Ni₈SbTe₂ (C2/m) by ML-r²SCAN -> imaginary part of the dielectric constant due to interband transitions at 5 eV 7.59
Ca2Ni7As4 (Pmn21) by ML-r²SCAN -> imaginary part of the dielectric constant due to interband transitions at 5 eV 6.53
Sc4As3Ba (Cmmm) by ML-r²SCAN -> imaginary part of the dielectric constant due to interband transitions at 5 eV 7.90
MnPd₄Pt (P2/m) by ML-r²SCAN -> imaginary part of the dielectric constant due to interband transitions at 5 eV 5.37
Al₂AuCu₄Ga₂Ge₅ (C2/m) by ML-r²SCAN -> imaginary part of the dielectric constant due to interband transitions at 5 eV 6.37
NbRuZn₄ (F4̄3m) by ML-r²SCAN -> imaginary part of the dielectric constant due to interband transitions at 5 eV 9.0
Al₂Mn₃Zn₃ (Cmcm) by ML-r²SCAN -> imaginary part of the dielectric constant due to interband transitions at 5 eV 8.9
Ca₂Ge₃InPd₂Sr₄ (I4/mmm) by ML-r²SCAN -> imaginary part of the dielectric constant due to interband transitions at 5 eV 5.24
CrFeSbZr (F4̄3m) by ML-r²SCAN -> imaginary part of the dielectric constant due to interband transitions at 5 eV 11.6
IrNbPdRu (Pmmm) by ML-r²SCAN -> imaginary part of the dielectric constant due to interband transitions at 5 eV 8.7
Mg₆Ni₆Sr (Immm) by ML-r²SCAN -> imaginary part of the dielectric constant due to interband transitions at 5 eV 3.74
OsPaY (P4/nmm) by ML-r²SCAN -> imaginary part of the dielectric constant due to interband transitions at 5 eV 10.9
TiNiSrGa (F-43m) by ML-r²SCAN -> imaginary part of the dielectric constant due to interband transitions at 5 eV 5.88
Al₂Cu₄Sc (P1̄) by ML-r²SCAN -> imaginary part of the dielectric constant due to interband transitions at 5 eV 8.14
AgPd₂Pt₃ (P3̄m1) by ML-r²SCAN -> imaginary part of the dielectric constant due to interband transitions at 5 eV 4.51
Li2MgGa3Co2Ge6Ir4 (P1) by ML-r²SCAN -> imaginary part of the dielectric constant due to interband transitions at 5 eV 12.5
Al₂Nb₅Ru (Pbam) by ML-r²SCAN -> imaginary part of the dielectric constant due to interband transitions at 5 eV 11.6
IrRh₅Y₃Zn₃ (Amm2) by ML-r²SCAN -> imaginary part of the dielectric constant due to interband transitions at 5 eV 7.36
IrNbTh₆ (Cmmm) by ML-r²SCAN -> imaginary part of the dielectric constant due to interband transitions at 5 eV 7.60
AgCo₂Pd (Fm3̄m) by ML-r²SCAN -> imaginary part of the dielectric constant due to interband transitions at 5 eV 5.10
Ba₅GaNi₂ (I4/mcm) by ML-r²SCAN -> imaginary part of the dielectric constant due to interband transitions at 5 eV 2.95
ScOs3Ti4 (Cmcm) by ML-r²SCAN -> imaginary part of the dielectric constant due to interband transitions at 5 eV 14.4
YMg3Co (P21/m) by ML-r²SCAN -> imaginary part of the dielectric constant due to interband transitions at 5 eV 3.55
Sr3Ta9Al6Pd3W2 (P-6) by ML-r²SCAN -> imaginary part of the dielectric constant due to interband transitions at 5 eV 8.44